Estimates for ideal, clean interfaces

Formula; Theory; Remark; Result
rock-salt lithium fluoride (100) on a tetragonal NaMgAs (001) substrate; surrogate r²SCAN+rVV10; -; work of separation per unit area 0.35 J/m²
marcasite-type osmium diantimonide (010) on a cubic carbon (111) substrate; surrogate r²SCAN+rVV10; -; work of separation per unit area 3.3 J/m²
cubic germanium (111) on a cubic calcium oxide (100) substrate; surrogate r²SCAN+rVV10; -; work of separation per unit area 0.8 J/m²
orthorhombic Cs₂Se₃ (110) on a M'-GdTaO₄ (010) substrate; surrogate r²SCAN+rVV10; -; work of separation per unit area 0.45 J/m²
fcc gold (100) on a trigonal silver subfluoride (101̄0) substrate; surrogate r²SCAN+rVV10; -; work of separation per unit area 1.81 J/m²
cubic zinc selenide (110) on an orthorhombic cesium lead bromide (010) substrate; surrogate r²SCAN+rVV10; -; work of separation per unit area 0.4 J/m²
fcc copper (100) on a cubic TmAu (100) substrate; surrogate r²SCAN+rVV10; -; work of separation per unit area 3.07 J/m²
P42/mnm MoO2(100) on R-3c TeO3(01-12); surrogate r²SCAN+rVV10; this method failed a lab check: work of separation; work of separation per unit area 2.87 J/m²
C15 MgCu₂ (100) on a tetragonal Hf₃Ge (100) substrate; surrogate r²SCAN+rVV10; -; work of separation per unit area 3.05 J/m²
Cu(111) on YB-ended YB2(11−21) (aluminium diboride structure); surrogate r²SCAN+rVV10; this method has passed no lab check, and failed one on pairs that react; interface separation energy 2.92 J/m²
P6222 NbSi2(10-10) on I4/mmm Pt2Si(112); surrogate r²SCAN+rVV10; -; work of separation per unit area 3.12 J/m²
palmierite-type Ba₃P₂O₈ (0001) on a tetragonal scandium phosphate (110) substrate; surrogate r²SCAN+rVV10; -; work of separation per unit area 0.62 J/m²